Estimated by a model fitted to DFT

## Pd(111) on TiO2(110) (brookite structure)
surrogate r2SCAN+rVV10 results
remark: this method failed a lab check: a work of adhesion's change between two substrates
interfacial work of separation: 1.02 J m⁻²

## CuAu(101) on W2C(101) (ζ-Fe2N structure)
surrogate r2SCAN+rVV10 results
remark: this method has passed no lab check, and failed one on pairs that react
interfacial work of separation: 3.16 J m⁻²

## Fm-3m Pb(100) on R-3c Cr2O3(0001)
surrogate r2SCAN+rVV10 results
remark: this method failed a lab check: work of separation
interfacial work of separation: 1.18 J m⁻²

## Im-3m W(110) on Pmmn RuB2(110)
surrogate r2SCAN+rVV10 results
interfacial work of separation: 5.27 J m⁻²

## C2/m NbSb2(10-1) on Fd-3m LaRh2(111)
surrogate r2SCAN+rVV10 results
interfacial work of separation: 2.24 J m⁻²

## cubic NiMnSb (100) grown on cubic Ni3Ge (111)
surrogate r2SCAN+rVV10 results
interfacial work of separation: 3.03 J m⁻²

## cubic LiCl (100) grown on rhombohedral UO2F2 (0001)
surrogate r2SCAN+rVV10 results
interfacial work of separation: 0.25 J m⁻²

## cubic Li (110) grown on orthorhombic ScAlN2 (010) [wurtzite (10-10)]
surrogate r2SCAN+rVV10 results
remark: this method failed a lab check: work of separation
interfacial work of separation: 1.53 J m⁻²